Estimates for ideal, clean interfaces

Calculations on HoRh (100) (Pm-3m) on top of LaSn3 (111) (Pm-3m) with ML-predicted r2SCAN+rVV10 yield an interfacial work of separation of 2.8 J/m2.